Machine-learning estimates, not calculations

diamond cubic Si (Fd-3m), bismuth substituting for silicon paired with a Co_i interstitial
functional: surrogate HSE06
binding energy for E_F pinned at mid-gap: -0.42 eV